Estimated by a model fitted to DFT

[ML-predicted r2SCAN+rVV10] P42/ncm gold(I) bromide (001) with a P4/nmm Ta2Se (001) overlayer (remark: this method failed a lab check: work of separation): work of separation = 0.31 J/m2
[ML-predicted r2SCAN+rVV10] P-3m1 CaCd2Sb2 (10-11) with a F-43m cadmium telluride (110) overlayer: work of separation = 0.39 J/m2
[ML-predicted r2SCAN+rVV10] R-3 MgPSe3 (0001) with a Pm-3m ScRh3 (111) overlayer (remark: this method failed a lab check: work of separation): work of separation = 1.76 J/m2
[ML-predicted r2SCAN+rVV10] Pm-3m CuAu3(100) on Pbam Ca2SnO4(010) (remark: this method failed a lab check: work of separation): work of separation = 1.53 J/m2
[ML-predicted r2SCAN+rVV10] P6/mmm HfB2(0001) on P213 CoSi(111): work of separation = 5.45 J/m2
[ML-predicted r2SCAN+rVV10] P6/mmm HfB2(10-11) on Pnnm FeSe2(001) (remark: this method failed a lab check: work of separation): work of separation = 2.2 J/m2
[ML-predicted r2SCAN+rVV10] Fd-3m zinc chromite (100) with a P4/nmm lanthanum fluorosulfide (001) overlayer: work of separation = 2.02 J/m2
[ML-predicted r2SCAN+rVV10] P-3m1 CaZn2P2 (0001) with a C2/m magnesium molybdate (110) overlayer: work of separation = 0.45 J/m2
[ML-predicted r2SCAN+rVV10] Cmcm zirconium monosilicide (010) with a P6/mmm CoSn (10-10) overlayer: work of separation = 2.99 J/m2
[ML-predicted r2SCAN+rVV10] R-3m thallium antimony telluride (0001) with a P6/mmm titanium diboride (0001) overlayer (remark: this method failed a lab check: work of separation): work of separation = 2.03 J/m2
[ML-predicted r2SCAN+rVV10] Cmcm Fe3Al2Si4 (010) with a P42/mnm chromium dioxide (110) overlayer: work of separation = 2.86 J/m2
[ML-predicted r2SCAN+rVV10] Pm-3m Sc3InN(110) on I41/amd HfSiO4(101) (remark: this method failed a lab check: work of separation): work of separation = 2.39 J/m2
[ML-predicted r2SCAN+rVV10] P63mc CdSe(11-20) on Pm-3m Sr3BiN(110): work of separation = 0.88 J/m2
[ML-predicted r2SCAN+rVV10] R-3m Sb2Te2Se (0001) with a R-3m PtCoO2 (0001) overlayer (remark: this method failed a lab check: work of separation): work of separation = 2.59 J/m2
[ML-predicted r2SCAN+rVV10] R-3c Zr3O(10-11) on P-421c Pd4Se(100): work of separation = 4.66 J/m2
[ML-predicted r2SCAN+rVV10] Fd-3m carbon (111) with an I4/mmm molybdenum disilicide (110) overlayer (remark: this method failed a lab check: work of separation): work of separation = 5.59 J/m2